Surrogate-model predictions

Crystal, Symmetry, Case, Functional, Result
rhombohedral perovskite LaAlO3, -, substitutional N on the O sublattice paired with W substituting for Al, ML-estimated HSE06, binding energy of the complex formed via N_O(-1) + W_Al(0) → N_O–W_Al(-1) 0.33 eV
β-Ga2O3, C2/m, nearest-neighbour configuration of one Zn atom in place of a host Ga atom and one As atom in place of a host Ga atom, ML-predicted HSE06, binding energy (attraction positive) for As_Ga(0) + Zn_Ga(-1) → As_Ga–Zn_Ga(-1) 0.1 eV
silicon, -, interstitial Cr as a nearest neighbour of W at a site normally held by Si, ML-estimated HSE06, binding energy for all-neutral constituents 0.92 eV
baddeleyite-type HfO2, -, Ca in place of one Hf atom paired with a Be_i interstitial, surrogate HSE06, Fermi-level-dependent binding energy at the conduction band's bottom 0 eV
m-ZrO2, -, "substitutional Sr on the Zr sublattice paired with an extra, interstitial K atom", ML-estimated HSE06, neutral-state association energy 4.11 eV
rutile SnO2, P42/mnm, complex of the Fe-on-Sn substitution and interstitial N at nearest-neighbour separation, ML-estimated HSE06, binding energy of the pair in charge state -1 0.57 eV
cubic Y2O3, -, one Mo atom in place of a host Y atom adjacent to substitutional Sc on the Y site, surrogate HSE06, binding energy (attraction positive) for Mo_Y(+3) + Sc_Y(0) → Mo_Y–Sc_Y(+3) 0.28 eV
HfZrO4, Pc, "Fe on Hf's site next to Si on Hf's site, an ordered alloy", ML-predicted HSE06, binding energy of the pair in charge state -2 0.38 eV
cubic diamond (C), -, S on C's site next to interstitial Fe, ML-estimated HSE06, binding energy (positive if they attract) (S_C(+1) + Fe_i(+1) → S_C–Fe_i(+2)) -0.12 eV
cubic BN, -, tantalum at a boron site paired with tungsten in place of one boron atom, ML-predicted HSE06, binding energy (positive if they attract) (Ta_B(0) + W_B(-1) → Ta_B–W_B(-1)) 2.27 eV
zinc-blende GaP, -, C on P's site next to interstitial Li, surrogate HSE06, "complex binding energy, C_P(-1) + Li_i(+1) → C_P–Li_i(0) 0.48 eV"
α-Al2O3, -, F substituting for O paired with interstitial Li, ML-estimated HSE06, binding energy (positive if they attract) (F_O(-1) + Li_i(-1) → F_O–Li_i(-2)) 1.27 eV
periclase (MgO), -, complex of titanium substituting for magnesium and titanium on the magnesium site, estimated HSE06, neutral complex dissociation energy 0.35 eV
3C-SiC, -, C_Si-Ga_Si pair, ML-estimated HSE06, binding energy (Fermi level at the valence band's top) 0.25 eV
cubic GaAs, -, Cl_As-P_Ga pair, surrogate HSE06, pair binding energy at total charge 0 1.35 eV
wurtzite GaN, -, Ta_Ga substitutional defect as a nearest neighbour of P at a site normally held by N, ML-estimated HSE06, binding energy (positive if they attract) (between neutral defects) 0.33 eV
tetragonal SrTiO3, -, Sn on Sr's site next to Sn on Sr's site, ML-estimated HSE06, binding energy (positive if they attract) (Sn_Sr(0) + Sn_Sr(+2) → Sn_Sr–Sn_Sr(+2)) 0.24 eV
wurtzite BeO, P63mc, Fe at an interstitial site paired with one Mg atom in place of a host Be atom at nearest-neighbour distance, ML-estimated HSE06, binding energy (positive if they attract) (Fermi level at the conduction band's bottom) 0.08 eV
quartz-type GeO2, -, Ta_Ge-V_Ge complex, estimated HSE06, stabilization energy of the pair in Ta_Ge(+1) + v_Ge(-4) → Ta_Ge–v_Ge(-3) 3.6 eV
Ge-I, -, In substituting for Ge paired with substitutional Si on the Ge sublattice, ML-predicted HSE06, stabilization energy of the pair in In_Ge(-1) + Si_Ge(0) → In_Ge–Si_Ge(-1) 0 eV
HfSiO4, I41/amd, Zr at a Si site next to a vacancy on the Si site, ML-predicted HSE06, pair binding energy (Zr_Si(0) + v_Si(-1) → Zr_Si–v_Si(-1)) 0.76 eV
zinc-blende ZnSe, -, La on Zn's site next to Mg on Zn's site, ML-estimated HSE06, binding energy (Fermi level at the valence band's top) 0.07 eV
sphalerite (ZnS), -, lithium atom occupying a zinc site next to a sulfur vacancy, surrogate HSE06, binding energy (attraction positive) for Li_Zn(-1) + v_S(0) → Li_Zn–v_S(-1) 0.47 eV
Cu2O, Pn-3m, Mg on Cu's site next to Nb on Cu's site, estimated HSE06, defect-pair binding energy for Mg_Cu(+1) + Nb_Cu(+1) → Mg_Cu–Nb_Cu(+2) -0.15 eV
α-SnO, -, Cr_i-H_i complex, ML-HSE06, binding energy (positive if they attract) (between neutral defects) 0.54 eV
rutile TiO2, -, substitutional silicon on the titanium sublattice beside aluminum on the titanium site, surrogate HSE06, complex binding energy with E_F at the host's own trapped hole's level 0.26 eV
2H-WSe2, -, Be_W-Cr_i complex, estimated HSE06, neutral-state association energy 3.67 eV
CuAu-type InGaAs2, -, "complex of an interstitial Cu atom and substitutional K on the In site at nearest-neighbour separation, an ordered alloy", surrogate HSE06, equilibrium binding energy at the valence band's top 0.42 eV
low quartz (SiO2), -, cadmium at a silicon site next to an oxygen atom at an interstitial site, estimated HSE06, binding energy (Fermi level at mid-gap) 0.79 eV
beta-Si3N4, -, nearest-neighbor pair of carbon at a silicon site and substitutional barium on the silicon sublattice, ML-estimated HSE06, binding energy of the complex formed via Ba_Si(0) + C_Si(0) → Ba_Si–C_Si(0) 2.15 eV
bulk 2H-WS2, -, complex of substitutional Hf on the W sublattice and Mo in place of one W atom, ML-HSE06, fixed-charge binding energy (q = -1) -0.07 eV
aluminum nitride, -, defect pair of interstitial vanadium and substitutional zirconium on the aluminum site, estimated HSE06, binding energy (positive if they attract) (Fermi level at mid-gap) 0.03 eV